Rough figures, taken from calculations and perturbed at random

* trigonal GeO<sub>2</sub> (No. 152), diffusion of interstitial Sn, α-quartz, +4 charge state: approximate r2SCAN meta-GGA (remark: r2SCAN's barrier changed by -0.35 eV from the smaller supercell to the larger, so it may not be converged in the cell's size) E<sub>mig</sub> along [0 0 1] 0.86 eV
* monoclinic HfO<sub>2</sub>, pair made of an Y-on-Hf substitution and the H interstitial: approximate HSE06 hybrid DFT binding energy for neutral pair from neutral constituents (positive = bound) 5.89 eV
* β-Si3N4 (P63/m), Si on N's site next to interstitial H: approximate HSE06 hybrid DFT (2+/0) level relative to the valence band maximum 1.8 eV
* rutile SnO<sub>2</sub>, In-on-Sn substitution: approximate HSE06 hybrid DFT (0/1-) level relative to the valence band maximum 0.83 eV
* monoclinic ordered Hf<sub>0.5</sub>Zr<sub>0.5</sub>O<sub>2</sub> (No. 7), pair made of an Al-on-Hf substitution and a Mg-on-Hf substitution, ordered alloy structure: approximate HSE06 hybrid DFT (remark: the host may rearrange around Al_Hf–Mg_Hf(-1)) binding energy for (Al<sub>Hf</sub>–Mg<sub>Hf</sub>)<sup>1-</sup> formed from Al<sub>Hf</sub><sup>0</sup> + Mg<sub>Hf</sub><sup>1-</sup> (positive = bound) 1.27 eV
* 4H-SiC, pair made of a B-on-Si substitution and the H interstitial: approximate HSE06 hybrid DFT (0/1-) level relative to the valence band maximum 3.12 eV
* hexagonal WSe<sub>2</sub> (No. 194), diffusion of interstitial Ni, bulk 2H, neutral: approximate HSE06 hybrid DFT (0 0 1) in-plane migration barrier 1.08 eV
* GaN, pair made of a C-on-N substitution and a missing Ga atom: approximate HSE06 hybrid DFT (remark: C_N–v_Ga can rearrange into a lower defect) binding energy for (C<sub>N</sub>–v<sub>Ga</sub>)<sup>3-</sup> formed from C<sub>N</sub><sup>1-</sup> + v<sub>Ga</sub><sup>2-</sup> (positive = bound) -0.49 eV
* beta-Ga<sub>2</sub>O<sub>3</sub> (No. 12), pair made of a S-on-O substitution and an O self-interstitial: approximate HSE06 hybrid DFT binding energy for (S<sub>O</sub>–O<sub>i</sub>)<sup>2-</sup> formed from S<sub>O</sub><sup>0</sup> + O<sub>i</sub><sup>2-</sup> (positive = bound) -0.09 eV
* AlN, pair made of a Ca-on-Al substitution and a Si-on-Al substitution: approximate HSE06 hybrid DFT binding energy for E<sub>F</sub> = E<sub>v</sub> + E<sub>g</sub>/2 (positive = bound) 0.54 eV
* cubic BN (No. 216), pair made of a Mg-on-B substitution and a missing B atom: approximate HSE06 hybrid DFT (remark: Mg_B–v_B(0) can rearrange into a lower defect; Mg_B–v_B can rearrange into a lower defect) binding energy for (Mg<sub>B</sub>–v<sub>B</sub>)<sup>0</sup> formed from Mg<sub>B</sub><sup>0</sup> + v<sub>B</sub><sup>0</sup> (positive = bound) 1.53 eV
* α-Al<sub>2</sub>O<sub>3</sub>, pair made of a Ti-on-Al substitution and a Zn-on-Al substitution: approximate HSE06 hybrid DFT binding energy for (Ti<sub>Al</sub>–Zn<sub>Al</sub>)<sup>1+</sup> formed from Ti<sub>Al</sub><sup>1+</sup> + Zn<sub>Al</sub><sup>0</sup> (positive = bound) 0.46 eV
* monoclinic ZnGaInO<sub>4</sub> (No. 10), pair made of an Al-on-Zn substitution and a Hf-on-In substitution, ordered alloy structure: approximate HSE06 hybrid DFT binding energy for (Al<sub>Zn</sub>–Hf<sub>In</sub>)<sup>2+</sup> formed from Al<sub>Zn</sub><sup>1+</sup> + Hf<sub>In</sub><sup>1+</sup> (positive = bound) -0.06 eV
* bixbyite In2O3 (Ia-3), Ti on In's site next to interstitial H: approximate HSE06 hybrid DFT binding energy for E<sub>F</sub> = E<sub>v</sub> + E<sub>g</sub>/2 (positive = bound) -0.61 eV
* alpha-quartz SiO<sub>2</sub>, pair made of an As-on-Si substitution and a missing Si atom: approximate HSE06 hybrid DFT binding energy for (As<sub>Si</sub>–v<sub>Si</sub>)<sup>0</sup> formed from As<sub>Si</sub><sup>1+</sup> + v<sub>Si</sub><sup>1-</sup> (positive = bound) 2.79 eV
* A-La<sub>2</sub>O<sub>3</sub>, pair made of the H interstitial and the H interstitial: approximate HSE06 hybrid DFT binding energy for Fermi level at the host's own trapped hole's level (positive = bound) 0.19 eV
* zircon-type ZrSiO<sub>4</sub>, pair made of a P-on-Si substitution and a missing Zr atom: approximate HSE06 hybrid DFT (remark: P_Si–v_Zr can rearrange into a lower defect; the host may rearrange around v_Zr(0)) binding energy for neutral pair from neutral constituents (positive = bound) 5.19 eV
* TaN (P-6m2), Re migration by the vacancy mechanism, WC-type, on Ta's site, paired with a vacancy of Ta: approximate r2SCAN meta-GGA (0 0 1) in-plane migration barrier 4.38 eV
* cubic NiSi<sub>2</sub> (No. 225), diffusion of the Co<sub>Ni</sub>-v<sub>Ni</sub> complex, fluorite-type: approximate r2SCAN meta-GGA (remark: The final single points moved r2SCAN's barrier by +0.30 eV, so it depends on the k-points, or on which electronic state a run finds; In r2SCAN the search met a form with two or more host atoms on other elements' sites, 2.0 eV under the path's top; The r2SCAN search in 96 sites also met a path whose top is at only about 3.0 eV) migration barrier for 3D percolation 4.26 eV
* GaAs, pair made of a Mg-on-Ga substitution and a Sn-on-Ga substitution: approximate HSE06 hybrid DFT binding energy for n-type limit, E<sub>F</sub> = E<sub>c</sub> (positive = bound) 0.3 eV
* cubic ZnS (No. 216), diffusion of interstitial O, zinc-blende, -2 charge state: approximate r2SCAN meta-GGA migration barrier for 3D percolation 1.81 eV
* cuprite Cu<sub>2</sub>O, pair made of a Cl-on-O substitution and a Zn-on-Cu substitution: approximate HSE06 hybrid DFT (remark: Cl_O–Zn_Cu(+2) is lower with its parts further apart) (2+/1+) level's depth below the conduction band minimum 1.13 eV
* tetragonal TiSrO<sub>3</sub>, pair made of a Na-on-Sr substitution and a missing Sr atom: approximate HSE06 hybrid DFT (remark: sensitive to the host's soft mode; the perfect host can distort, which the reference lacks) binding energy for (Na<sub>Sr</sub>–v<sub>Sr</sub>)<sup>3-</sup> formed from Na<sub>Sr</sub><sup>1-</sup> + v<sub>Sr</sub><sup>2-</sup> (positive = bound) 0.22 eV
* monoclinic ZrO2 (P21/c), N on O's site next to Nb on Zr's site: approximate HSE06 hybrid DFT binding energy for neutral pair from neutral constituents (positive = bound) 2.84 eV